A fitted model's guesses for real and hypothetical materials (not simulated directly)

ML-r2SCAN meta-GGA run on rhombohedral intermetallic Zr3MnNi8 (R3m, No. 160), (02-21) facet finished: work function = 4.05 eV
ML-r2SCAN meta-GGA run on YCo4Si (Cmmm), (131) surface finished: work function = 4.06 eV
ML-r2SCAN meta-GGA run on orthorhombic Al2ZrGe5Se (Pmmn, No. 59), (001) facet finished: work function = 4.88 eV
ML-r2SCAN meta-GGA run on Ba3Y9Sn2Pd6 (R-3), (10-10) surface finished: work function = 2.73 eV
ML-r2SCAN meta-GGA run on Mn2Ni9Ga (P4/mmm), (100) surface finished: work function = 4.47 eV
ML-r2SCAN meta-GGA run on tetragonal calcium platinum zinc phosphide Ca2Pt7ZnP3 (I-4m2, No. 119), (114) facet finished: work function = 4.53 eV
ML-r2SCAN meta-GGA run on monoclinic yttrium platinum germanide Y2PtGe (P21/m, No. 11), (20-1) facet finished: work function = 3.36 eV
ML-r2SCAN meta-GGA run on rhombohedral intermetallic VRu4Ga3 (R-3m, No. 166), (10-14) facet finished: work function = 4.49 eV
ML-r2SCAN+rVV10 run on Tm2Nb6Al5Ga (P4/mmm), (212) surface finished: work function = 3.95 eV
ML-r2SCAN meta-GGA run on Sn5Al5Ga2 (C2/m), (311) surface finished: work function = 4.20 eV
ML-r2SCAN meta-GGA run on rhombohedral intermetallic BaLa2Ir (R-3m, No. 166), (10-14) facet finished: work function = 2.50 eV
ML-r2SCAN+rVV10 run on hexagonal zirconium copper chloride Zr5CuCl3 (P63/mcm, No. 193), (11-20) facet finished: work function = 3.55 eV